# Values estimated by a neural network for real and hypothetical materials (not calculations)

At the ML-HSEsol level, SrTb₂O₄ (Pnma) (remark: 4f moments left out) shows a magnetic moment of 0.000 μB per atom.

According to ML-r2SCAN shifted to the HSE06 gap, IrPTe (Pmn2₁) has an estimated onset above band gap of 0.993 eV.

According to ML-r2SCAN+rVV10, Sr3Y6Ge3Os2S22 (R3) has an electron density of states mass of 5.8 m_e.

At the ML-DFT (r2SCAN) level, TiCo₂Au (P4/mmm) shows a bulk over shear modulus of 1.70.

According to ML-r2SCAN+U, Ba₂In₂Ga₂RuO₁₀ (P1̄) has an elastic constant (C33) of 166 GPa.

According to ML-r2SCAN+U shifted to the HSE06 gap, LiInF₄ (Cmmm) has a direct absorption at 589 nm of 0.0 per μm.

At the ML-DFT (r2SCAN) level, Ag₄MoO₅ (P42₁2) shows an estimated band gap with spin-orbit coupling of 1.07 eV.

At the ML-r2SCAN+U level, Rb₂CaCuF₆ (P2/m) shows a hole density of states mass of 14.1 m_e.

At the ML-DFT (r2SCAN) level, Ag₂Sc₂TeO₃ (C2) shows an electron polaron binding of 59 meV.

According to ML-r2SCAN shifted to the HSE06 gap, CsTlSiO₄ (Imm2) has a birefringence at 589 nm of 0.052.

According to ML-DFT (r2SCAN), TaHg₃ (P6̄m2) has an interband ε2 (1.5 eV) of 27.9.

At the ML-r2SCAN+rVV10 with HSE06 band edges level, a film of YOF (0001) on WS₂ (0001) shows a conduction offset (film less substrate) of 3.17 eV.

According to ML-DFT (r2SCAN), La2AlGe2 (Immm) has a Debye temperature of 294 K.

At the ML-DFT (r2SCAN) level, Ca8Ga4Si9As3Pt16 (P1) shows a plasmonic quality −ε1/ε2 at 633 nm of 0.10.

At the ML-DFT (r2SCAN) level, Nb₂Zn₄GaNi₄ (R3m) shows a permittivity at 633 nm (ε2) of 24.4.

At the ML-DFT (r2SCAN) level, TiSc₂NbB₄ (Pmm2) shows a least unscreened plasma energy over polarisations of 2.36 eV.